Machine-learning estimates for materials that may not exist (not simulated directly).

| Compound | Space group | System | Functional | Migration barrier [eV] |
|---|---|---|---|---|
| K$_{3}$CaAg$_{3}$SnS$_{6}$ | P6$_{3}$22 | sulfur vacancy diffusion, ion charge: -2, path: the easiest | ML-HSE06 on a learned potential's paths | 0.70 |
| BaWO4 | I41/a | Ba migration by the interstitial mechanism, charge: 2, path: the easiest | ML-HSE06 on a learned potential's paths | 0.19 |
| Eu$_{4}$OBr$_{6}$ | P6$_{3}$mc | bromine vacancy diffusion, ion charge: -1, path: the easiest | ML-HSE06 on a learned potential's paths | 0.43 |
| GeTi | R3m | germanium vacancy diffusion, ion charge: 2, path: the easiest | ML-r2SCAN+rVV10 on a learned potential's paths | 0.48 |